# Machine-learning estimates for possibly hypothetical materials (not calculations)

[ML-r2SCAN] Rh9Pd2Sc in I41/amd: unscreened plasma energy of free electrons = 4.48 eV